# Output of a DFT surrogate for possibly hypothetical materials

Crystal	Symmetry	Theory	Effective hole mass [m_e]
LiTmMoS4	P21/m	ML-r2SCAN	1.26